Estimates for ideal, clean interfaces

hexagonal Ti2AlC(0001) deposited on cubic SrO(100) / ML-estimated r2SCAN+rVV10 (remark: this method failed a lab check: work of separation) / ideal work of separation (W_sep) 0.85 J/m^2
orthorhombic NbB(010) deposited on orthorhombic NiSb2(010) / ML-estimated r2SCAN+rVV10 / ideal work of separation (W_sep) 2.9 J/m^2
orthorhombic Hf3AlN(021) deposited on cubic Cu(110) / ML-estimated r2SCAN+rVV10 / ideal work of separation (W_sep) 3.73 J/m^2
trigonal Ta2C(01-11) deposited on hexagonal Mg(0001) / ML-estimated r2SCAN+rVV10 / ideal work of separation (W_sep) 2.6 J/m^2
trigonal CaCd2As2(10-11) deposited on cubic BP(110) / ML-estimated r2SCAN+rVV10 / ideal work of separation (W_sep) 0.68 J/m^2
cubic TmTl(111) deposited on trigonal SrMg2N2(0001) / ML-estimated r2SCAN+rVV10 (remark: this method failed a lab check: work of separation) / ideal work of separation (W_sep) 1.38 J/m^2
Os(0001) on SrSnO3(001) (orthorhombic perovskite structure) / ML-estimated r2SCAN+rVV10 (remark: this method failed a lab check: a work of adhesion's change between two substrates) / separation work 2.12 J/m^2
hexagonal Tm(0001) deposited on rhombohedral Ti2O3(0001) / ML-estimated r2SCAN+rVV10 / ideal work of separation (W_sep) 2.95 J/m^2
hexagonal Hf3Al3C5(0001) deposited on orthorhombic MgGeN2(010) / ML-estimated r2SCAN+rVV10 (remark: this method failed a lab check: work of separation) / ideal work of separation (W_sep) 2.82 J/m^2
trigonal Ta2C(0001) deposited on hexagonal Zr(10-10) / ML-estimated r2SCAN+rVV10 / ideal work of separation (W_sep) 4.82 J/m^2
Fm-3m Rh(100) on Pc Ag2ZnSiO4(010) / ML-estimated r2SCAN+rVV10 (remark: this method failed a lab check: work of separation) / ideal work of separation (W_sep) 2.13 J/m^2
cubic TaIr3(110) deposited on cubic Fe4N(110) / ML-estimated r2SCAN+rVV10 / ideal work of separation (W_sep) 6.32 J/m^2
Fm-3m InTe(110) on Fm-3m PtIn2(110) / ML-estimated r2SCAN+rVV10 / ideal work of separation (W_sep) 1.4 J/m^2
P-62m Pd2Ge(11-21) on P-3m1 Ho2O2Se(01-11) / ML-estimated r2SCAN+rVV10 (remark: this method failed a lab check: work of separation) / ideal work of separation (W_sep) 1.14 J/m^2
trigonal Ti3O(0001) deposited on orthorhombic YGe(010) / ML-estimated r2SCAN+rVV10 / ideal work of separation (W_sep) 3.22 J/m^2
tetragonal Gd2BiO2(001) deposited on rhombohedral CaSnO3(10-14) / ML-estimated r2SCAN+rVV10 (remark: this method failed a lab check: work of separation) / ideal work of separation (W_sep) 2.8 J/m^2
tetragonal ZrH2(101) deposited on hexagonal CoSn(10-10) / ML-estimated r2SCAN+rVV10 / ideal work of separation (W_sep) 2.3 J/m^2
P63/mmc La(0001) on R-3m CsICl2(01-12) / ML-estimated r2SCAN+rVV10 (remark: this method failed a lab check: work of separation) / ideal work of separation (W_sep) 2.63 J/m^2
cubic DyNiSb(110) deposited on tetragonal AgLaOS(001) / ML-estimated r2SCAN+rVV10 / ideal work of separation (W_sep) 1.87 J/m^2
cubic LiBr(100) deposited on hexagonal BaAgP(10-10) / ML-estimated r2SCAN+rVV10 / ideal work of separation (W_sep) 0.39 J/m^2
Im-3m V(111) on P63mc Ru7B3(0001) / ML-estimated r2SCAN+rVV10 / ideal work of separation (W_sep) 6.19 J/m^2
Zr(0001)/W2C(111) / ML-estimated r2SCAN+rVV10 (remark: this method has passed no lab check, and failed one on pairs that react) / separation work 4.35 J/m^2
orthorhombic CsO(011) deposited on orthorhombic GeAsSe(001) / ML-estimated r2SCAN+rVV10 / ideal work of separation (W_sep) 0.27 J/m^2
tetragonal Ni2B(101) deposited on cubic MgS(100) / ML-estimated r2SCAN+rVV10 (remark: this method failed a lab check: work of separation) / ideal work of separation (W_sep) 1.23 J/m^2